Learned estimates of DFT results for possibly hypothetical materials

The (111) surface plane of Ru2CoSi (Fm-3m) was studied in ML-DFT-r2SCAN, where its surface energy equals 2.7 J/m2.